Machine-learning estimates, not calculations

{"compound": "AlAs", "space_group": "F-43m", "system": "Co_i in the 0 charge state, zinc-blende", "method": "estimated HSE06", "hopping barrier for long-range diffusion [eV]": 0.41}
{"compound": "LaAlO3", "system": "interstitial Mn atoms in the +2 charge state, rhombohedral", "method": "estimated r2SCAN", "energy barrier for diffusion (excluding formation) [eV]": 1.4}
{"compound": "ZrO2", "space_group": "P42/nmc", "system": "Pd migration by the interstitial mechanism, tetragonal, charge +2", "method": "ML-estimated HSE06", "hopping barrier for long-range diffusion [eV]": 2.25}
{"compound": "BeO", "system": "C_O–V_O pair in charge state 0, wurtzite", "method": "ML-HSE06", "migration barrier [eV]": 3.1}